Estimates from a network trained on simulations for known or invented materials (not simulated directly)

crystal & symmetry & functional & remark & result \\
\hline
amorphous Ta0.7Sr0.3O2.05 on monolayer WS2 & - & ML-r2SCAN with hybrid band edges & a learned potential made the glass; this method failed a lab check & conduction band offset Ec(Ta0.7Sr0.3O2.05) − Ec(WS2) 1.7 eV \\
monoclinic Ba3Sr11Al2H37 & No. 9 & ML-r2SCAN & - & predicted E_gap 0.0 eV \\
rhombohedral Tl2CuMnScTe4 & No. 160 & ML-r2SCAN & - & predicted E_gap 0.6 eV \\
tetragonal Ti5Te4(100)/cubic germanium(110) & - & ML-r2SCAN+rVV10 & this method failed a lab check & work of separation W_sep 0.8 J m⁻² \\